Surrogate-model predictions

Task: estimate the estimated HSE06 result for the Lu_Hf-Mg_Hf complex in ferroelectric orthorhombic HfO2 (remark: shallow levels aren't counted).
Answer: transition level above valence band (-1/-3) 1.57 eV

Task: estimate the ML-HSE06 result for the F_As-W_Ga pair in zinc-blende GaAs (F-43m) (remark: shallow levels aren't counted).
Answer: 0/-1 thermodynamic level (from VBM) 1.15 eV

Task: estimate the estimated HSE06 result for C on La's site next to Mo on La's site in hexagonal La2O3 (remark: shallow levels aren't counted).
Answer: transition level above valence band (+3/+2) 2.4 eV

Task: estimate the ML-predicted DFT-HSE06 result for Cl on O's site next to interstitial vanadium (V, which isn't a vacancy) in alpha-quartz GeO2 (P3121) (remark: shallow levels aren't counted).
Answer: E(0/+) - E_VBM 4.32 eV

Task: estimate the ML-predicted HSE06 result for the nearest-neighbour pair of a vacancy left by a missing O atom and a single Li interstitial in monoclinic ZrO2 (P21/c) (remark: shallow levels aren't counted).
Answer: E(0/-1) − E_VBM 5.04 eV

Task: estimate the ML-HSE06 result for Be in place of one Mg atom next to a missing O atom in periclase (MgO) (remark: shallow levels aren't counted).
Answer: ε(0/-1) referenced to the valence band edge 6.17 eV

Task: estimate the ML-predicted HSE06 result for Se on S's site next to interstitial H in 2H-WS2 (P63/mmc) (remark: shallow levels aren't counted).
Answer: ε(+1/-1) − E_V 1.13 eV

Q: What does estimated HSE06 give for the Mn_i defect adjacent to a single Zr atom replacing Al in α-Al2O3 (remark: shallow levels aren't counted)?
A: The position of the +2/+1 level above the VBM is 4.61 eV.

Q: What does surrogate HSE06 give for the nearest-neighbour pair of Nb occupying one Zn site and the Mo-on-Zn substitution in wurtzite ZnO (remark: shallow levels aren't counted)?
A: The +4/+3 thermodynamic level (from VBM) is 0.98 eV.

Task: estimate the ML-estimated HSE06 result for the Ca_Ga-I_O pair in β-Ga2O3 (remark: shallow levels aren't counted).
Answer: thermodynamic +1/0 level above the valence band 1.13 eV

Q: What does ML-estimated HSE06 give for the 1NN complex of Li at a site normally held by Al with I at a site normally held by N in wurtzite AlN (P63mc) (remark: shallow levels aren't counted)?
A: The transition level for 0/-2 relative to the VBM is 5.34 eV.

Q: What does ML-estimated HSE06 give for Se on the N sublattice with the B_i defect as its nearest neighbour in BN (F-43m) (remark: shallow levels aren't counted)?
A: The ε(0/-1) above the valence band maximum is 4.58 eV.

Task: estimate the surrogate HSE06 result for one Sn atom in place of a host C atom immediately neighbouring interstitial Cu in diamond (remark: shallow levels aren't counted).
Answer: transition level above valence band (+1/0) 3.4 eV

Task: estimate the ML-predicted HSE06 result for the Ni_i defect next to an interstitial H atom in wurtzite GaN (remark: shallow levels aren't counted).
Answer: position of the +1/-1 level above the VBM 2.82 eV

Q: What does ML-HSE06 give for the first-neighbour pair formed by the Si-on-Hf substitution and substitutional F on the O site in hafnon, HfSiO4 (remark: shallow levels aren't counted)?
A: The E(+1/0) − E_VBM is 4.67 eV.

Q: What does surrogate HSE06 give for Ge on Ti's site next to N on O's site in tetragonal SrTiO3 (remark: shallow levels aren't counted)?
A: The thermodynamic charge transition level (+5/+4) from the valence band is 1.12 eV.